Neural-network predictions for possibly hypothetical materials.

ML-r2SCAN gives amorphous Te71Al19Ti10 oxynitride with 28% N (remark: a learned potential made the glass) an energy of formation per atom of -1.49 eV/atom.